Cs3RbK2F6 [No. 9] by ML-r²SCAN -> predicted E_gap 6.38 eV
K4SrPu3O12 (11-23) [No. 148] by ML-r2SCAN+U -> surface energy γ 0.59 J m⁻²
Sc2S3 [No. 12], Cr substitutional on Sc (Cr_Sc), Δμ at the growth limit of lowest defect ΔH_f by ML-r2SCAN with HSE06 band edges (remark: further charges may be stable) -> energy of defect formation with the Fermi level at the gap centre 0.19 eV
P41212 TeO2(110) on Fm-3m MgS(100) by ML-r2SCAN+rVV10 with HSE06 band edges -> valence band offset (film relative to the substrate) -1.00 eV
CdZnInSbTe2 [Cc] by ML-HSE -> predicted E_gap 1.24 eV
amorphous SiO2–HfO2 dielectric stack incorporating a layer of Ti–Ag–O with cation fractions of 75% Ti and 25% Ag by ML-r²SCAN (remark: a learned potential made the glass; this method failed a lab check; the HfO2 is largely crystalline) -> threshold-voltage change (ΔV_TH) -0.377 V
ScIn3Sb2Pd2 [No. 225] by ML-r²SCAN -> electron-phonon resistivity at 300 K 44.7 μΩ·cm
Ir [Fm-3m], dilute Te solute by ML-r²SCAN -> impurity solution energy relative to its pure element 2.58 eV
Nb3SBr7 bilayer by ML-r2SCAN+rVV10 (remark: this method failed a lab check) -> W_sep 0.248 J m⁻²
Pd2As in contact with Ge (001) by ML-r2SCAN with HSE06 band edges (remark: this method failed a lab check) -> Φ_Bn 0.64 eV
P4/mmm NbRu(101) on P63/mmc BN(0001) by ML-r2SCAN+rVV10 (remark: this method failed a lab check) -> ideal work of separation 0.64 J m⁻²
melt-quenched amorphous germanium-antimony-tellurium (29 at.% Ge, 16 at.% Sb and 55 at.% Te) by ML-HSE (remark: a learned potential made the glass) -> predicted E_g (without band tails) 1.20 eV
Cs2Ag(SCN)3 (010) [No. 14] by ML-r²SCAN -> surface energy γ 0.13 J m⁻²
KLi2YP2 [No. 164] by ML-r²SCAN -> ε(0) 18.6
CaAl2Te4 [P4/nbm], Mg on Al's site, in the growth that favours it most by ML-r2SCAN+rVV10 with HSE06 band edges (remark: further charges may be stable) -> energy of defect formation with the Fermi level at the gap centre 0.38 eV
Mg3Ga5S2F11 [P212121] by ML-HSE -> predicted E_gap 3.73 eV